Surrogate-model predictions

Pd (111) in contact with SrF2 (110); ML-r2SCAN+rVV10 (remark: this method failed a lab check: a work of adhesion's change between two substrates); work of separation: 0.6 J/m²
Y (0001) in contact with Ti-ended TiB2 (0001); ML-r2SCAN+rVV10 (remark: this method has passed no lab check, and failed one on pairs that react); work of separation: 3.2 J/m²
bct In (101) grown on ε-Ni3N (0001); ML-r2SCAN+rVV10; work of separation: 3 J/m²
rhombohedral Pd20Te7 (01-12) grown on orthorhombic LiC (101); ML-r2SCAN+rVV10 (remark: this method failed a lab check: work of separation); work of separation: 0.9 J/m²